Approximate values: calculated results with some random noise added.

Entry for migration of the S_O–V_O pair in trigonal silica (SiO2) (P3221, #154, α-quartz, +2 charge state) (remark: r2SCAN's barrier changed by +0.54 eV from the smaller supercell to the larger, so it may not be converged in the cell's size; The r2SCAN search in 72 sites also met a path whose top is at only about 2.7 eV; The lowest form's or the saddle's largest moves, in the smaller cell and then in HSE06, add up to over 0.8 Å, so HSE06's value is less sure): approximate DFT (r2SCAN) top of the highest hop in which the guest moves = 3.68 eV.
Q: What is the approximate DFT (r2SCAN) top of the highest hop in which the guest moves for migration of the Ru_Al–V_Al pair in cubic aluminum (Al) (Fm-3m, #225, fcc)? A: about 2.54 eV.
For Mo migration by the vacancy mechanism in Al (Fm-3m, fcc, on Al's site, paired with a vacancy of Al), the top of the highest hop in which the guest moves expected from approximate DFT (r2SCAN) is 2.09 eV.
We report the approximate DFT (r2SCAN) top of the highest hop in which the guest moves for migration of the Ru_Co–V_Co pair in cubic cobalt disilicide (CoSi2) (Fm-3m, #225, fluorite-type) as about 1.88 eV.
